Estimated by a model fitted to DFT

1. wurtzite beryllium oxide (P6<sub>3</sub>mc, hexagonal), complex of a vacancy on the Be sublattice and N at an interstitial site: ML-DFT-HSE06 E<sub>b</sub> (V<sub>Be</sub><sup>1+</sup> + N<sub>i</sub><sup>2+</sup> ⇌ (V<sub>Be</sub>-N<sub>i</sub>)<sup>3+</sup>, energy released on pairing) 2.96 eV
2. α-quartz SiO2 (P3221), Sc on Si's site next to interstitial Cu: estimated DFT-HSE06 E<sub>b</sub> (Sc<sub>Si</sub><sup>1-</sup> + Cu<sub>i</sub><sup>1-</sup> ⇌ (Sc<sub>Si</sub>-Cu<sub>i</sub>)<sup>2-</sup>, energy released on pairing) -0.11 eV
3. 2H-molybdenum disulfide (P6<sub>3</sub>/mmc, hexagonal), complex of substitutional F on the S site and Fe at an interstitial site: ML-predicted DFT-HSE06 E<sub>b</sub> (Fermi level in the middle of the gap, energy released on pairing) 0.71 eV
4. 3C-SiC (F-43m), C on Si's site next to Te on C's site: ML-DFT-HSE06 E<sub>b</sub> (C<sub>Si</sub><sup>0</sup> + Te<sub>C</sub><sup>2+</sup> ⇌ (C<sub>Si</sub>-Te<sub>C</sub>)<sup>2+</sup>, energy released on pairing) 1.23 eV
5. monoclinic IGZO (P2/m, monoclinic), complex of substitutional P on the Ga site and a vacancy on the Zn sublattice, long-range-ordered alloy: ML-DFT-HSE06 E<sub>b</sub> (Fermi level at the valence band maximum, energy released on pairing) -0.75 eV
6. zinc-blende ZnS (F-43m, cubic), complex of substitutional Ge on the Zn site and substitutional Sn on the Zn site: ML-DFT-HSE06 E<sub>b</sub> (Fermi level in the middle of the gap, energy released on pairing) 0.21 eV
7. beta-silicon nitride, complex of substitutional P on the Si site and Be at an interstitial site: ML-DFT-HSE06 E<sub>b</sub> (P<sub>Si</sub><sup>1+</sup> + Be<sub>i</sub><sup>0</sup> ⇌ (P<sub>Si</sub>-Be<sub>i</sub>)<sup>1+</sup>, energy released on pairing) 1.78 eV
8. aluminum nitride, complex of substitutional Si on the Al site and C at an interstitial site: surrogate DFT-HSE06 E<sub>b</sub> (neutral defects, energy released on pairing) 3.17 eV